Surrogate-model predictions for real and hypothetical materials

Task: estimate the ML-r2SCAN with HSE06 band edges result for a F-for-O substitution (F_O) in Ga4BaO7 (space group Pmn21, no. 31) (in the growth that favours it most) (remark: further charges may be stable).
Answer: formation energy with Fermi level in mid gap -0.44 eV